{"compound": "MgFeF6", "space_group": "R-3", "method": "ML-r2SCAN+rVV10", "electron effective mass m* [mₑ]": 9.0}
{"compound": "PoO₂ (polonium dioxide)", "space_group": "I4/mmm", "method": "ML-r²SCAN", "electron effective mass m* [mₑ]": 0.30}
{"compound": "CuBe₃AlO₅", "space_group": "P4₂/mbc", "method": "ML-r²SCAN", "electron effective mass m* [mₑ]": 0.71}
{"compound": "PdIrF₆", "space_group": "R-3", "method": "ML-r²SCAN", "electron effective mass m* [mₑ]": 10.4}
{"compound": "K₄CeAc₃S₈", "space_group": "R-3m", "method": "ML-r2SCAN+rVV10", "electron effective mass m* [mₑ]": 13.4}
{"compound": "Cs₃GdBiSbO₆", "space_group": "P2₁/c", "method": "ML-r²SCAN", "electron effective mass m* [mₑ]": 0.75}
{"compound": "CuBe₃CoO₅", "space_group": "R3m", "method": "ML-r2SCAN+U", "electron effective mass m* [mₑ]": 1.69}
{"compound": "HgCdTe₂", "space_group": "P-4m2", "method": "ML-r2SCAN+rVV10", "electron effective mass m* [mₑ]": 0.050}
{"compound": "CsLaFeZr₆I₁₈", "space_group": "P-31c", "method": "ML-r2SCAN+rVV10", "electron effective mass m* [mₑ]": 4.9}
{"compound": "Tl₂WI₂Br₄", "space_group": "R-3m", "method": "ML-r2SCAN+U+rVV10", "electron effective mass m* [mₑ]": 1.59}
{"compound": "Sr2ZrWO6", "space_group": "P-1", "method": "ML-r²SCAN", "electron effective mass m* [mₑ]": 0.80}
{"compound": "K₃Sr₂MgSc₃Br₁₈", "space_group": "Cmmm", "method": "ML-r2SCAN+rVV10", "electron effective mass m* [mₑ]": 7.5}